Estimated by a model fitted to DFT

[ML-estimated r2SCAN+rVV10] CuZn(110) on Ni2B(112) (CuAl2 structure) (remark: this method has passed no lab check, and failed one on pairs that react): separation work = 3.39 J m⁻²
[ML-estimated r2SCAN+rVV10] Fdd2 PdF4(010) on P63mc BeO(0001)B: ideal work of separation (W_sep) = 1.69 J m⁻²
[ML-estimated r2SCAN+rVV10] Im-3m Mo (110)/Cmce BaSiN2 (010) (remark: this method failed a lab check: work of separation): ideal work of separation (W_sep) = 0.67 J m⁻²
[ML-estimated r2SCAN+rVV10] R-3m Y2C(0001) on R-3m Ge4As2Te7(0001) (remark: this method failed a lab check: work of separation): ideal work of separation (W_sep) = 2 J m⁻²